ML-DFT-r2SCAN gives V4W3Ni [P63/mmc] a plasma frequency of 3.16 eV. ML-r²SCAN+U on a learned potential's paths predicts that Na migration by the vacancy mechanism in Na14Fe2O9 [P-3] (charge: 1, path: the easiest) has a migration barrier of 0.51 eV. ML-DFT-r2SCAN predicts that BaPtSn2 [R-3m] has a formation energy of -0.77 eV/atom. ML-DFT-r2SCAN predicts that Ba2AcZr3AsO8 [P4mm] has a hole mass of 0.77 m_e.